Estimates from a network trained on simulations

crystal	space group	system	method	remark	result
Al2Fe4GeSi	R-3m	(11-20) surface	ML-r2SCAN	-	r²SCAN adsorption energy of COOH -1.65 eV
AlN/InGaN (In fraction 0.0625) heterostructure (substrate: Cd0.1875Zn0.8125O(0001))	-	-	ML-HSE06 with spin–orbit coupling	this method failed a lab check	CBO (In0.0625Ga0.9375N − AlN) -1.39 eV
LaAl2B28	P1, triclinic	-	ML-r2SCAN	-	enthalpy of formation -0.15 eV per atom
ZnTe(110)–HfC interface	-	-	ML-r2SCAN with HSE06 band edges	this method failed a lab check	n-type SBH 0.90 eV
Cu3TaTe4	P-43m, cubic	-	ML-r2SCAN	-	high-frequency dielectric constant 8.6
GaN(10-10)–PtGa2 interface	-	-	ML-r2SCAN with HSE06 band edges	this method failed a lab check	n-type SBH 1.23 eV
Sr in Mo at 550 K	-	-	ML-r2SCAN	-	ΔG_seg (bulk → GB) -2.24 eV
Sr2ZrHf2O8	P1	-	ML-r2SCAN	-	estimated energy gap 4.65 eV
Fm-3m TiN(100) on I4mm Pb2ZrTiO6(100) [perovskite (110)]	-	-	ML-r2SCAN+rVV10 with HSE06 band edges	this method failed a lab check	n-type SBH 0.60 eV
amorphous (SiO2)0.675(Sc2O3)0.325	-	-	an ML model of a learned potential	-	ρ_mass 2.94 g cm⁻³
amorphous Ta47B53 (at.%)	-	-	ML-r2SCAN	a learned potential made the glass	mass density ρm 12.87 g cm⁻³
Ca3Mn3Al7Si5	P63/mmc	neutral Mn vacancy, Mn-rich	ML-r2SCAN	-	formation energy 1.74 eV
Gd2V2O2Se3	R-3m, rhombohedral	-	ML-r2SCAN, with HSE06's ε∞	-	static dielectric constant ε0 14.3
TiV2O4	P1, triclinic	-	ML-PBEsol+U	-	high-frequency dielectric constant 9.0
PbSnO3/La0.5Y0.5Al0.25Lu0.75O3 heterostructure (substrate: BaSnO3(001))	-	-	an ML model of a dielectric-dependent hybrid with spin–orbit coupling	this method failed a lab check	VBO (PbSnO3 − La0.5Y0.5Al0.25Lu0.75O3) 0.13 eV
PbZr0.5Ti0.5O3/AgNbO3 heterostructure (substrate: SrTiO3(001))	-	-	an ML model of a dielectric-dependent hybrid with spin–orbit coupling	this method failed a lab check	VBO (PbZr0.5Ti0.5O3 − AgNbO3) 0.15 eV
Ba6Be2ZnTe6Se3	P222, orthorhombic	(110) slab	ML-r2SCAN+rVV10	-	ionisation energy 4.68 eV
AsPbP14	R-3, rhombohedral	-	ML-HSE06	-	estimated energy gap 0.03 eV
HfPdCd2	Cmcm, orthorhombic	(112) slab	ML-r2SCAN	-	surface energy σ 1.18 J/m2
LiP	P2_12_12_1, orthorhombic	O substitutional on P (O_P)	ML-HSE06	further charges may be stable	acceptor ionization energy (0/-) 0.68 eV
NbCu6Al6	Immm	-	ML-r2SCAN	-	ωp 4.33 eV
YNiN	P4_2/mmc, tetragonal	-	ML-r2SCAN	-	ωp 2.34 eV
Bi	C2/m, monoclinic	dilute Sb dopant	ML-r2SCAN+rVV10	-	ΔH_sol (elemental solute reference) 0.09 eV
amorphous Al0.51Si0.28La0.21O1.38N0.17	-	-	ML-r2SCAN	a learned potential made the glass	static k value 11.0